Estimated by a model fitted to DFT

formula & method & remark & ideal work of separation [J/m²] \\
\hline
PbTe (110) covered by RhSi (100) & ML-predicted r2SCAN+rVV10 & this method failed a lab check: work of separation & 1.1 \\
Nb₃Se₄ (101̄0) covered by PdCoO₂ (011̄5) & ML-predicted r2SCAN+rVV10 & - & 2.1 \\
CuAl₂ (110) covered by Fe (110) & ML-predicted r2SCAN+rVV10 & - & 4 \\
C2/m TaAs2(20-1) on Fm-3m Au(110) & ML-predicted r2SCAN+rVV10 & - & 1.9 \\
AgInTe₂ (110) covered by hexagonal Co (101̄1) & ML-predicted r2SCAN+rVV10 & this method failed a lab check: work of separation & 1.7 \\
Ge (110) covered by RbNdO₂ (0001) & ML-predicted r2SCAN+rVV10 & - & 0.4 \\
P4132 Mo3Al2C(110) on Cmcm Al2TiO5(010) & ML-predicted r2SCAN+rVV10 & this method failed a lab check: work of separation & 1.7 \\
CoAl (110) bonded to C-ended Ti₃AlC (001) (antiperovskite type) & ML-predicted r2SCAN+rVV10 & this method has passed no lab check, and failed one on pairs that react & 3.4 \\
Rh₂P (111) covered by NbB₂ (0001) & ML-predicted r2SCAN+rVV10 & - & 4.3 \\
WS₂ (0001) covered by GaF₃ (0001) & ML-predicted r2SCAN+rVV10 & - & 0.2 \\
SiS₂ (010) covered by CaMg₂Bi₂ (0001) & ML-predicted r2SCAN+rVV10 & - & 0.3 \\
NbGa₃ (001) covered by HfN (100) & ML-predicted r2SCAN+rVV10 & - & 2.3 \\